# Output of a DFT surrogate for known or invented materials

Co1 Mn1 Na1 Rb1 Se3 (P-1) by ML-r2SCAN shifted to the HSE06 gap => ideal solar cell efficiency for a 0.5 μm thick absorber with direct absorption only 17.7 %
ZrHSeCl (R3m) by ML-r2SCAN+rVV10 shifted to the HSE06 gap => ideal solar cell efficiency for a 0.5 μm thick absorber with direct absorption only 4.8 %
RbGa3F8 (P-1) by ML-r2SCAN+rVV10 shifted to the HSE06 gap => ideal solar cell efficiency for a 0.5 μm thick absorber with direct absorption only 0.0 %
As1 F8 I1 (C2/c) by ML-r2SCAN+rVV10 shifted to the HSE06 gap => ideal solar cell efficiency for a 0.5 μm thick absorber with direct absorption only 0.0 %
SnAs4S7 (P21/m) by ML-r2SCAN+rVV10 shifted to the HSE06 gap => ideal solar cell efficiency for a 0.5 μm thick absorber with direct absorption only 24.6 %
O6 Sn1 Ta1 Zn2 (P1) by ML-r2SCAN+U shifted to the HSE06 gap => ideal solar cell efficiency for a 0.5 μm thick absorber with direct absorption only 13.1 %
ordered Rb<sub>2</sub>Ge<sub>0.5</sub>Si<sub>0.5</sub>Se<sub>3</sub> (P1) by ML-r2SCAN+rVV10 shifted to the HSE06 gap => ideal solar cell efficiency for a 0.5 μm thick absorber with direct absorption only 4.0 %
H9 Sr1 Tc1 (P6<sub>3</sub>/mmc) by ML-r2SCAN shifted to the HSE06 gap => ideal solar cell efficiency for a 0.5 μm thick absorber with direct absorption only 0.0 %
Co1 F4 Rb2 (I4/mmm) by ML-r2SCAN+U shifted to the HSE06 gap => ideal solar cell efficiency for a 0.5 μm thick absorber with direct absorption only 0.0 %
Al1 Cd1 Li1 P2 (P-4m2) by ML-r2SCAN shifted to the HSE06 gap => ideal solar cell efficiency for a 0.5 μm thick absorber with direct absorption only 11.3 %
Li4 Ni5 S10 (P-1) by ML-r2SCAN+U shifted to the HSE06 gap => ideal solar cell efficiency for a 0.5 μm thick absorber with direct absorption only 27.3 %
Ag1 Ba2 Sb1 (Fm-3m) by ML-r2SCAN+rVV10 shifted to the HSE06 gap => ideal solar cell efficiency for a 0.5 μm thick absorber with direct absorption only 9.6 %
Ac1 H2 I1 (P-3m1) by ML-r2SCAN+rVV10 shifted to the HSE06 gap => ideal solar cell efficiency for a 0.5 μm thick absorber with direct absorption only 0.1 %
K3ThF7 (Cm) by ML-r2SCAN shifted to the HSE06 gap => ideal solar cell efficiency for a 0.5 μm thick absorber with direct absorption only 0.0 %
CuC<sub>6</sub>N<sub>2</sub>H<sub>4</sub>SBr (Ima2) by ML-r2SCAN+rVV10 shifted to the HSE06 gap => ideal solar cell efficiency for a 0.5 μm thick absorber with direct absorption only 24.8 %
Ba5 Hf2 O22 Sc2 V4 (Cmc2<sub>1</sub>) by ML-r2SCAN shifted to the HSE06 gap => ideal solar cell efficiency for a 0.5 μm thick absorber with direct absorption only 0.0 %